Estimates, from a fitted model

Each compound, then its ML-estimated melting point [K]
SmK3I6: 860
Mg12Te3Fe3S10Se2: 1500
InOCl: 1400
DyAlRh: 1600
Mg2TaN3: 2100
K0.8Cs0.2Cl: 980
KSrI3: 810
Fe0.186Sc0.744O: 2200
CeTi2H8O10: 820
SrGa2SiSe6: 1200
Pt6Mn23: 1700
ZrBr2.3Hg0.8: 930
SBr4 [C2/c]: 310
Ga3Sb: 500
PbB2O4: 1100
Hg9Mo4: 1000
Sr3Ru2: 980
HfAs2: 1800
SrFe2: 1200
Li3P6N11: 1300
Ba4H6I3Br5: 730
Ba2KIO6: 1700
LiCdF3: 1100
Cd0.9Mg0.1Se: 1400
TiLi0.9O0.1: 1000
K2AlTlF6: 960
CeP3Pd: 1400
K3MnBr5: 770
Zr57Fe13: 1400
LuAg: 1500
Te0.7Se0.3: 650
SO: 290